# Neural-network predictions for possibly hypothetical materials (not simulated directly)

| Compound | Space group | Method | Estimated band gap [eV] |
|---|---|---|---|
| Ag$_{2}$CdSiSe$_{4}$ | No. 2 | ML-QSGW | 2.38 |